Estimated by a model fitted to DFT

YAg(110) on Nb3Si2(100) by ML-r²SCAN+rVV10 → work of separation 2.9 J/m²
Cr2AlC(10-10) on LiPd(10-10) by ML-r²SCAN+rVV10 → work of separation 2.9 J/m²
FeP2(001) on SnNb2O6(001) by ML-r²SCAN+rVV10 → work of separation 1.4 J/m²
P-421m BaTe3(001) on Fm-3m LaN(100) by ML-r²SCAN+rVV10 → work of separation 0.7 J/m²
TiSi2(001) [Fddd] on Mo2GaC(0001) by ML-r²SCAN+rVV10 → work of separation 4.9 J/m²
I4/mmm ZrH2(101) on Pm-3m NdB6(111) by ML-r²SCAN+rVV10 → work of separation 2 J/m²
AuBr(001) on Ba5Ta4O15(0001) by ML-r²SCAN+rVV10 → work of separation 0.3 J/m²
Fm-3m YH2(110) on Fd-3m LaRh2(100) by ML-r²SCAN+rVV10 → work of separation 2.6 J/m²